Tl$_4$AtI$_3$ [Cmmm] | ML-r2SCAN+rVV10 | m*$_h$,∥c 0.31 m_0